At the ML-r2SCAN level, Pd1 Rh1 Te6 (space group R$\bar{3}$) shows a resistivity times mean free path along worst axis of 22 ×10⁻¹⁶ Ω m². At the ML-r2SCAN level, Cr1 Cs1 Ni1 Se3 (space group P$\bar{4}$3m) shows an elastic constant (C44) of 12 GPa.